1. Hf3TiO8 (P-1), Nb on Hf's site: ML-r2SCAN with HSE06 band edges (remark: further charges may be stable) (0/+) donor level below the conduction band 1.1 eV
2. Sm2O2Se (P-3m1), 300 K: ML-r2SCAN median heat-carrier lifetime 20 ps